Machine-learning estimates, not calculations

- FePt (100) grown on Ir2Si (010): ML-estimated r²SCAN+rVV10 work of separation 4.3 J/m²
- Hf (0001) on a Ti-terminated Ti5Si3 (0001) substrate: ML-estimated r²SCAN+rVV10 (remark: this method has passed no lab check, and failed one on pairs that react) work of separation 3.3 J/m²
- MoP (10-11) grown on SrAg5 (11-21): ML-estimated r²SCAN+rVV10 work of separation 2.25 J/m²
- CuAu (101) on an Y2SiO5 (−111) substrate: ML-estimated r²SCAN+rVV10 (remark: this method failed a lab check: a work of adhesion's change between two substrates) work of separation 1.03 J/m²
- Pb (100) grown on AlB2 (10-11): ML-estimated r²SCAN+rVV10 work of separation 1.04 J/m²
- Tl (0001) on a Ta2C (0001) substrate: ML-estimated r²SCAN+rVV10 (remark: this method has passed no lab check, and failed one on pairs that react) work of separation 2.28 J/m²
- WN (0001) grown on SiO2 (001) [I-42d]: ML-estimated r²SCAN+rVV10 (remark: this method failed a lab check: work of separation) work of separation 2.33 J/m²
- Nd2O3 (01-11) grown on cubic ZnS (111)A: ML-estimated r²SCAN+rVV10 work of separation 1.07 J/m²
- WN (0001) grown on Mo (110): ML-estimated r²SCAN+rVV10 work of separation 7.01 J/m²
- Fe (100) grown on hexagonal Si3N4 (10-10): ML-estimated r²SCAN+rVV10 (remark: this method failed a lab check: work of separation) work of separation 2.92 J/m²
- P63/mmc Mg(10-10) on P42/mnm MgTa2O6(101): ML-estimated r²SCAN+rVV10 (remark: this method failed a lab check: work of separation) work of separation 0.95 J/m²
- YSi (111) grown on Ag5SbS4 (110): ML-estimated r²SCAN+rVV10 (remark: this method failed a lab check: work of separation) work of separation 1.53 J/m²
- P63/mcm Nb5N6(0001) on Pnma BaCl2(001): ML-estimated r²SCAN+rVV10 (remark: this method failed a lab check: work of separation) work of separation 0.98 J/m²
- Pm-3n Cr3Si(100) on F-43m CdTe(110): ML-estimated r²SCAN+rVV10 (remark: this method failed a lab check: work of separation) work of separation 1.61 J/m²
- P6/mmm CoSn(10-10) on R-3m KYS2(0001): ML-estimated r²SCAN+rVV10 (remark: this method failed a lab check: work of separation) work of separation 0.29 J/m²
- Fm-3m Ca(110) on I4/mmm MoSi2(110): ML-estimated r²SCAN+rVV10 work of separation 1.85 J/m²
- PaAs (100) grown on TiTc (100): ML-estimated r²SCAN+rVV10 work of separation 4.37 J/m²
- Im-3m Li(110) on Pnma IrGe(001): ML-estimated r²SCAN+rVV10 work of separation 2.65 J/m²
- Cmcm LaRh(010) on Fm-3m Ni(111): ML-estimated r²SCAN+rVV10 work of separation 2.92 J/m²
- TiAl (101) on an YF3 (111) substrate: ML-estimated r²SCAN+rVV10 (remark: this method failed a lab check: a work of adhesion's change between two substrates) work of separation 0.76 J/m²
- Sr (111) on a NaTaO3 (010) substrate: ML-estimated r²SCAN+rVV10 (remark: this method failed a lab check: a work of adhesion's change between two substrates) work of separation 0.96 J/m²
- HgCdTe2 (100) [zincblende (110)] grown on LiBr (100): ML-estimated r²SCAN+rVV10 work of separation 0.19 J/m²
- P42/mnm RuO2(110) on P6422 TaSi2(0001): ML-estimated r²SCAN+rVV10 work of separation 3.06 J/m²
- Sr (001) on a ZnO (10−10) substrate: ML-estimated r²SCAN+rVV10 (remark: this method failed a lab check: a work of adhesion's change between two substrates) work of separation 1.42 J/m²